Estimates for ideal, clean interfaces

| crystal | functional | remark | work of separation per unit area [J/m2] |
|---|---|---|---|
| HfMo2(100)/Na2O(110) | estimated r²SCAN+rVV10 | this method failed a lab check: work of separation | 2.3 |